Ba8Sr4Te9O3 (space group P2/c) by ML-DFT-HSE06 -> predicted E_g (with SOC) 2.28 eV
Au₃Ni₂Pd₄ (space group C2/m) by ML-DFT-r2SCAN -> predicted E_g (with SOC) 0.00 eV